# Surrogate-model predictions for materials that may not exist (not first-principles results)

| crystal | space group | theory | bulk modulus B_0 [GPa] |
|---|---|---|---|
| Ir2PdGe | Pmc21 | ML-r2SCAN meta-GGA | 246 |
| Y4NiRh2Pd | C2 | ML-r2SCAN meta-GGA | 96 |
| Mg4Ga5Cu4Au10 | R3 | ML-r2SCAN meta-GGA | 112 |
| IrV2O6 | C2/m | ML-r2SCAN meta-GGA | 200 |
| TiVC | I-42d | ML-r2SCAN meta-GGA | 199 |
| MgPd4Zn2Sn | R-3 | ML-r2SCAN meta-GGA | 135 |
| BaPtZn2Ga | Imm2 | ML-r2SCAN meta-GGA | 64 |
| Ta3Ti2V12Cr | P-3m1 | ML-r2SCAN meta-GGA | 168 |
| KTlRe2O8 | P-1 | ML-r2SCAN meta-GGA | 21.0 |
| CaHg2Te3 | P3m1 | ML-r2SCAN+rVV10 | 37.9 |
| CaRuAl4 | Pmma | ML-r2SCAN meta-GGA | 77 |
| Cu6Ni4Ag8Mo3 | Pma2 | ML-r2SCAN meta-GGA | 148 |